A fitted model's guesses for known or invented materials

When Y3Zr8Cr4Fe3 in Cmmm is calculated with ML-r²SCAN, the Fermi-level density of states is 0.8 per eV per atom.